Crystal	Space group	Case	Method	OH adsorption energy (r2SCAN) [eV]
Ni2Sc3Si	Fd-3m	(100) surface	ML-r²SCAN	-2.69